Estimated by a model fitted to DFT

We ran ML-predicted r2SCAN+rVV10 on the BiOF(001)/GaAs(110) interface and found that its interfacial work of separation is 0.33 J m⁻².
We ran ML-predicted r2SCAN+rVV10 on I-42d CuGaS2(103) on I4/mmm Ba2HfS4(001) and found that its interfacial work of separation is 0.7 J m⁻².
When Cmcm CaTi2O4(001) on P213 OsSi(100) is calculated with ML-predicted r2SCAN+rVV10 (remark: this method failed a lab check: work of separation), the interfacial work of separation is 2.39 J m⁻².
When the CoPt(100)/Ga2S3(010) interface is calculated with ML-predicted r2SCAN+rVV10 (remark: this method failed a lab check: work of separation), the interfacial work of separation is 1.15 J m⁻².